Machine-learning estimates, not calculations

estimated r²SCAN+rVV10 gives Cmcm KCuO<sub>2</sub>(110) deposited on Pbcm TlF(001) a work of separation W<sub>sep</sub> of 0.4 J/m2. estimated r²SCAN+rVV10 predicts that Cmcm ZrTe<sub>5</sub>(010) deposited on P6<sub>3</sub>/mmc Ta<sub>4</sub>AlC<sub>3</sub>(0001) has a work of separation W<sub>sep</sub> of 1.8 J/m2. estimated r²SCAN+rVV10 predicts that Pbam Ru<sub>5</sub>Si<sub>3</sub>(110) deposited on R-3c IrF<sub>3</sub>(01-12) (remark: this method failed a lab check: work of separation) has a work of separation W<sub>sep</sub> of 1.9 J/m2. estimated r²SCAN+rVV10 gives F-43m LiZnP(110) on F-43m BeS(110) a work of separation W<sub>sep</sub> of 0.3 J/m2. estimated r²SCAN+rVV10 predicts that Sc(0001)/BaO-ended BaZrO<sub>3</sub>(001) (remark: this method failed a lab check: a work of adhesion's change between two substrates) has a work of separation W<sub>sep</sub> of 1.4 J/m2. estimated r²SCAN+rVV10 predicts that P-3m1 Ni2In3(0001) on F-43m AlP(111)A (remark: this method failed a lab check: work of separation) has a work of separation W<sub>sep</sub> of 1.7 J/m2. estimated r²SCAN+rVV10 gives P6<sub>3</sub>/mcm Y<sub>5</sub>Ge<sub>3</sub>(0001) deposited on Fm-3m VN(100) a work of separation W<sub>sep</sub> of 1.7 J/m2. estimated r²SCAN+rVV10 gives R-3m CuAlO<sub>2</sub>(01-12) deposited on F-43m InP(110) a work of separation W<sub>sep</sub> of 0.8 J/m2. estimated r²SCAN+rVV10 gives Pm-3m TbZn(110) on Pnma HfSi(210) a work of separation W<sub>sep</sub> of 2.4 J/m2. estimated r²SCAN+rVV10 predicts that Pm-3n Nb<sub>3</sub>Ge(110) deposited on P-6m2 WN(10-10) has a work of separation W<sub>sep</sub> of 3.4 J/m2. estimated r²SCAN+rVV10 predicts that P6<sub>3</sub>/mmc Cd(10-11) deposited on Im-3m Fe(110) has a work of separation W<sub>sep</sub> of 2.7 J/m2. estimated r²SCAN+rVV10 gives Pm-3m LaPd<sub>3</sub>(111) deposited on F-43m BeSe(110) (remark: this method failed a lab check: work of separation) a work of separation W<sub>sep</sub> of 1.1 J/m2.